Estimates, from a fitted model

Columns: ML-estimated lattice contribution to the thermal conductivity [W/(m K)]; ML-estimated formation enthalpy [eV/atom]; ML-estimated volume per atom [Å³]; ML-estimated melting point [K]; ML-estimated bulk modulus K [GPa]
Pt$_{11}$Si$_{19}$ | 9.9 -0.46 15.61 1371 179
PrOsPt4 | 3.41 -0.54 17.50 2048 214
Cu$_{0.2}$Ag$_{0.8}$InSe$_{2}$ | 0.69 -0.47 26.6 1139 46.9
Eu$_{0.96}$Fe$_{3.2}$Ru$_{0.8}$Sb$_{11.94}$ | 1.51 -0.23 22.9 1164 90
AgScS2 | 1.40 -1.43 19.86 1510 69
YbMg$_{2}$As$_{2}$ | 3.98 -1.07 23.1 1733 55
InGeSe$_{3}$ | 1.94 -0.50 25.4 1024 38.2
PrCo1.8As1.9P0.1 | 4.92 -0.82 16.92 1614 83
Sb6CuRu (space group Im-3) | 1.99 -0.12 25.1 947 74